Estimates, from a fitted model

# ML-estimated Debye characteristic temperature [K]; ML-estimated hardness [HV]; ML-estimated volume per atom [Å³/atom]; ML-estimated compression modulus [GPa]
CeSi3 = 413 460 18.33 90
LaCu1.99Ag0.01Ge2 = 347 340 18.01 90
Sr5Ga4Bi5 = 172 170 31.5 38
MgZnSe2 = 263 150 24.3 57
Ti2Fe9Al6O22 = 581 1000 10.25 170
ErCdIn = 238 260 24.2 67
Ce3(B3Ru4)2 = 354 1200 13.25 210
Rb9As17Ta2Tl3 = 153 200 32.1 21
KPd2 = 227 210 20.0 79
CeAsBrO4 = 316 460 16.65 62
HfGaPt2 = 204 450 16.42 190
LaSb2Os2 = 234 514 21.4 110
NdMoPO = 337 616 17.06 120
Zn0.8Pt0.2Te2 = 210 150 27.9 43
Ca2InSi3 = 350 430 22.7 58
LaCu0.396Ag0.004Te2 (Pbcm, #57) = 215 220 30.0 54